Output of a DFT surrogate for real and hypothetical materials (not first-principles results):

| Compound | Space group | Method | low-frequency dielectric constant |
|---|---|---|---|
| Bi2NiSiS6 | P2_1/c | ML-r2SCAN and r2SCAN+rVV10 | 30.2 |
| Mg7Ga20Te12Se22 | Imm2 | ML-r2SCAN+rVV10 and PBEsol+U | 10.7 |
| ordered Sr0.5Ca0.5Ga2I4 | I-4 | ML-r2SCAN | 25.0 |
| FeVO4 | P2/c | ML-r2SCAN+U and HSE06 | 36.9 |
| BaSrSi | F-43m | ML-r2SCAN | 22.3 |
| Y2GeNbN5 | Cmc2_1 | ML-r2SCAN | 44.1 |
| RbKBa4O5 | P2/m | ML-r2SCAN | 22.8 |
| Ca3Zn3Ni3AgF20 | Cm | ML-r2SCAN | 8.1 |
| Sb3O3(BO3) | P2_1 | ML-r2SCAN+U | 13.5 |
| YAg2AsSe4 | P2/m | ML-r2SCAN | 100 |
| CoAlSn4O8 | F-43m | ML-r2SCAN and PBEsol+U | 15.7 |
| iron(II) orthogermanate (Fe2GeO4) | Pnma | ML-r2SCAN+U and HSE06 | 9.8 |